Calculated results with some random noise added

crystal  space group  case  theory  remark  result
BN  F-43m  O on N's site next to a vacancy of N  approximate HSE06  O_N–v_N(-2) can rearrange into a lower defect; O_N–v_N(-2) has rearranged away from the named sites; O_N–v_N can rearrange into a lower defect; at or just beyond a band edge in HSE06  position of the 0/-2 level above the VBM 6.48 eV
ZrSiO$_{4}$  I4$_{1}$/amd  interstitial vanadium diffusion, zircon-type, q = +2, unpaired electrons: 3  approximate r²SCAN  -  migration barrier (along [0 0 1]) 0.55 eV
θ-Al2O3  -  interstitial H next to interstitial H  approximate HSE06  -  charge-neutral pair binding energy 3.58 eV
zinc-blende GaSb  F-43m  Te_Sb substitution paired with a hydrogen atom at an interstitial site  approximate HSE06  the host may rearrange around Te_Sb–H_i(0); at or just beyond a band edge in HSE06  thermodynamic +2/0 level above the valence band 0.12 eV
2H-AlN  -  N at an interstitial site with the Hf-on-Al substitution as its nearest neighbour  approximate HSE06  -  +1/0 level below the conduction band minimum 4.29 eV
ZB InP  -  S-on-P substitution and Se substituting for P on neighbouring sites  approximate HSE06  -  equilibrium binding energy at mid-gap -0.11 eV
monoclinic HfO2  P21/c  Zr on Hf's site next to interstitial F  approximate HSE06  Zr_Hf–F_i(+1) can rearrange into a lower defect; Zr_Hf–F_i can rearrange into a lower defect; F_i(+1) can rearrange into a lower defect; F_i can rearrange into a lower defect  defect-pair binding energy for Zr_Hf(0) + F_i(+1) → Zr_Hf–F_i(+1) 0.05 eV
diamond  -  substitutional P on the C site directly beside the Si_C substitutional defect  approximate HSE06  the host may rearrange around P_C–Si_C(-3)  transition level below conduction band (-1/-3) 0.11 eV